Surrogate-model predictions

We ran ML-DFT (r2SCAN) on migration of the Co interstitial in gallium antimonide (+3 charge state) and found that its migration barrier is 1.01 eV.

When migration of the Cr interstitial in zinc(II) oxide (+2 charge state) is calculated with surrogate DFT (r2SCAN), the migration barrier is 0.91 eV.

When Zr-vacancy-assisted migration of Zr-site Al in tetragonal zirconium dioxide (-5 charge state) is calculated with ML-DFT (r2SCAN), the migration barrier is 2.69 eV.

We ran surrogate DFT (r2SCAN) on Mn migration by the interstitial mechanism in C in Fd-3m (diamond-cubic, charge +3) and found that its migration barrier is 2.34 eV.

We ran ML-DFT (r2SCAN) on migration of the Pt interstitial in ordered zinc-blende InGaAs2 (+2 charge state) and found that its migration barrier is 0.8 eV.

We ran estimated DFT (r2SCAN) on migration of the Mn interstitial in aluminum nitride (neutral) and found that its migration barrier is 1.2 eV.

When migration of the W interstitial in rutile germania (+2 charge state) is calculated with surrogate DFT (r2SCAN), the migration barrier is 2.05 eV.

We ran ML-DFT (r2SCAN) on Zn-vacancy-assisted migration of Zn-site Ti in zinc-blende ZnS (neutral) and found that its migration barrier is 1.6 eV.

We ran ML-predicted DFT (r2SCAN) on migration of the Cl interstitial in silicon (-1 charge state) and found that its migration barrier is 1.13 eV.

We ran estimated hybrid DFT (HSE06) on migration of the N interstitial in gallium(III) phosphide (-1 charge state) and found that its migration barrier is 1.57 eV.

We ran surrogate DFT (r2SCAN) on migration of the Fe interstitial in bulk 2H-tungsten diselenide (+2 charge state) and found that its migration barrier is 0.99 eV.

When Se-vacancy-assisted migration of Se-site Br in zinc(II) selenide (+1 charge state) is calculated with estimated DFT (r2SCAN), the migration barrier is 2.21 eV.

When migration of the Fe interstitial in gallium(III) nitride (neutral) is calculated with surrogate DFT (r2SCAN), the migration barrier is 0.91 eV.